# Approximate values from a learned model (not calculations)

| Crystal | Symmetry | Method | Remark | Result |
|---|---|---|---|---|
| a-Ga$_{41}$Ge$_{24}$S$_{35}$ (at.%) | - | ML-r²SCAN+D3 | a learned potential made the glass | E$_{form}$ -0.41 eV per atom |
| Mo3In | Pm-3n | ML-r²SCAN | - | direction-averaged coefficient of linear thermal expansion (CLTE) at 300 K 6.5 ×10⁻⁶ K⁻¹ |